# A fitted model's guesses

1. yttrium nickel arsenide (Y₃Ni₂As₃) (No. 189): ML-r2SCAN bulk elastic modulus 100 GPa